Estimates from a network trained on simulations for possibly hypothetical materials.

ML-DFT (r2SCAN) run on ScY₅Pt₂ [Immm] finished: permittivity at 633 nm (ε1) = -4
ML-r2SCAN+rVV10 run on P63/mmc Cr2AlC(0001) on Pnma Ni3B(010) finished: contact potential = -0.1 eV